YCr3F7 (Cm) was studied in ML-DFT (r2SCAN), where its density equals 3.9 g/cm³. Ba18H24F12N8NiAs2 (P-1) was studied in ML-r²SCAN+rVV10, where its density equals 4.6 g/cm³. Within ML-DFT (r2SCAN), Sc4GeRu5 (P4/mmm) is found to have a density of 8.0 g/cm³. Within ML-r²SCAN+rVV10, AgCuZnAlS4 (I-4) is found to have a density of 4.1 g/cm³.